# Neural-network predictions for known or invented materials

Calculations on tetragonal ordered K0.5Li0.5InBr4 (I-4m2, no. 119) with ML-r²SCAN+rVV10 shifted to the HSE06 gap yield a birefringence at 589 nm of 0.03.